Estimated by a model fitted to DFT

cubic AuZn(111) deposited on rhombohedral YOF(0001) by ML-predicted r²SCAN+rVV10 (remark: this method failed a lab check: work of separation) => work of separation 0.4 J m⁻²
orthorhombic Y3Ge4(001) deposited on hexagonal TaB2(10-11) by ML-predicted r²SCAN+rVV10 => work of separation 2.1 J m⁻²
Pm-3m YbIn(110) on Pm-3m HoRh(110) by ML-predicted r²SCAN+rVV10 => work of separation 2.2 J m⁻²
bcc Nb(110) deposited on MAX-phase V2GaC(0001) by ML-predicted r²SCAN+rVV10 => work of separation 5 J m⁻²
trigonal Nd2O2S(0001) deposited on orthorhombic SrCaSi(100) by ML-predicted r²SCAN+rVV10 => work of separation 0.7 J m⁻²
cubic TiRu(111) deposited on CsCl-type LiTl(111) by ML-predicted r²SCAN+rVV10 => work of separation 2.7 J m⁻²
bcc Cr(100) deposited on orthorhombic CsCuO(110) by ML-predicted r²SCAN+rVV10 (remark: this method failed a lab check: work of separation) => work of separation 0.3 J m⁻²
Pd(001)–MgF2(101) interface by ML-predicted r²SCAN+rVV10 (remark: this method failed a lab check: a work of adhesion's change between two substrates) => work of separation 0.6 J m⁻²
L21 Co2FeAl(111) deposited on α-Li3N(10-10) by ML-predicted r²SCAN+rVV10 (remark: this method failed a lab check: work of separation) => work of separation 2.3 J m⁻²
I41md NbP(103) on P4/mmm TiAl(001) by ML-predicted r²SCAN+rVV10 => work of separation 4.7 J m⁻²
C49 ZrSi2(010) deposited on monoclinic MgWO4(110) by ML-predicted r²SCAN+rVV10 (remark: this method failed a lab check: work of separation) => work of separation 1.8 J m⁻²
P63/mmc Tm(10-10) on I4/mmm Ba2ZrS4(001) by ML-predicted r²SCAN+rVV10 (remark: this method failed a lab check: work of separation) => work of separation 1.3 J m⁻²